Surrogate-model predictions for known or invented materials (not first-principles results)

monolayer TiS3 on Ni(111) | ML-r2SCAN+rVV10 | ideal work of separation (unrelaxed): 2.31 J/m^2